- β-indium sulfide, oxygen dopant on a sulfur site, in the growth regime where the defect forms most readily: ML-r2SCAN with HSE06 band edges (remark: further charges may be stable) formation energy (E$_{F}$ = E$_{g}$/2) 0.5 eV
- Ba$_{5}$Bi$_{2}$S$_{2}$ in Cmc2$_{1}$, no. 36, tin dopant on a bismuth site, in the growth regime where the defect forms most readily: ML-r2SCAN+rVV10 with HSE06 band edges (remark: further charges may be stable) formation energy (E$_{F}$ = E$_{g}$/2) 0.6 eV